All values below are estimates from a machine-learned model of what the named method would give, not calculations or measurements. Some random noise has been added.

For the interstitial trapping energy (energy before capture minus energy after, neutral charge states throughout) for the dopant-decorated vacancy B3V in silicon after capturing an interstitial Cu atom, the ML-predicted HSE06 value is about 3.3 eV.
Within ML-predicted HSE06, the defect-defect binding energy for a pair of adjacent defects in SiGe comprising Br occupying one Si site and one Nb atom in an interstitial position (remark: all defects neutral) comes to about 1.9 eV.
According to ML-predicted r2SCAN+rVV10, the work of separation (relaxed separated slabs minus the joined interface, per unit area, with the impurity on its preferred side) for a layer of Rh(001) on a substrate of rhombohedral perovskite-type LaAlO3(10-10) with Si at 0.25 monolayer coverage sandwiched between them (remark: this method failed a lab check: a work of adhesion's change between two substrates) equals about 1.70 J/m2.
For the Cr(110)/LiTaO3(10-10) (lithium niobate structure) interface with S at a dose of 1.1e15 cm^-2 (remark: this method failed a lab check: a work of adhesion's change between two substrates), we find the ML-predicted r2SCAN+rVV10 work of separation (relaxed, with the impurity staying on whichever surface gives the lower energy) to be 0.4 J/m2.
ML-predicted HSE06 predicts the neutral-state binding energy for the first-neighbour pair formed by Ta substituting for Al and a single Zn interstitial in zinc-blende AlAs to be about 0.62 eV.
Applied to Rh(001) on orthorhombic perovskite-type LaScO3(100) with H at 3.3 atoms per nm² between them (remark: this method failed a lab check: a work of adhesion's change between two substrates), ML-predicted r2SCAN+rVV10 gives the impurity-modified work of separation as about 1.8 J/m².
The ML-predicted HSE06 value of the association energy (energy released on pairing, with all species neutral) for a defect pair in rutile SnO2 with a single Sn vacancy next to Zr substituting for Sn is about -0.5 eV.
Going by ML-predicted HSE06, the neutral binding energy (referenced to the two isolated neutral defects, positive if pairing is favoured) for an interstitial vanadium atom and one Bi atom in place of a host As atom in adjacent positions in the InGaAs2 lattice should be 0.2 eV.
ML-predicted r2SCAN | an extra Pd atom between lattice sites located at the SiGe(001)/LaCu2 boundary (remark: an idealized interface) | segregation energy per dopant atom | -1.9 eV
